Properties predicted by machine learning for materials that may not exist (not calculations):

We ran ML-r2SCAN meta-GGA on Ba2ZrAlO in Fmmm, No. 69 and found that its shear modulus is 23 GPa.